Predictions of a model fitted to DFT for possibly hypothetical materials:

Crystal & Symmetry & Functional & Predicted band gap Eg [eV] \\
\hline
TlInW2O8 & C2/m, no. 12 & ML-HSE06 & 4.73 \\
BeP4 (beryllium phosphide) & P21/c, no. 14 & ML-HSE06 & 0.97 \\
UGa2Cu6Ag3S9 & R3m & ML-HSE06 & 1.15 \\
LiCdMoF6 (lithium cadmium molybdenum fluoride) & P-31c, no. 163 & ML-HSE06 & 3.57 \\
AuPt4Ni4Co2Ta & I4/m, no. 87 & ML-HSE06 & 0.00 \\
SnMnLiNaS4 & P21, no. 4 & ML-DD-r²SCANH with spin-orbit coupling & 3.62 \\
Mo2MgCa2SrBa2O12 & I4/m, no. 87 & ML-HSE06 & 3.64 \\
Ag2CuSb6SeO17 & P2, no. 3 & ML-HSE06 & 1.07 \\
CaZrO3 (calcium zirconium oxide) & Pm, no. 6 & an ML model of an optimally tuned hybrid & 6.45 \\
BaVO2N & P31 & ML-GW (G₀W₀@r²SCAN) & 3.03 \\
LiGa5S8 & F-43m & ML-HSE06 with spin-orbit coupling & 1.61 \\
Rb2ZnGeO4 & I-4 & ML-DD-RSH-CAM with spin-orbit coupling & 6.96 \\